ML-HSE06 predicts that LaCuSe2 [P21/c] has a birefringence of 0.146.

ML-r2SCAN+U gives CaMg(SO$_4$)$_2$ [P$\bar{3}$m1, trigonal] a hole effective mass m$_h$* in the (001) plane of 2.31 mₑ.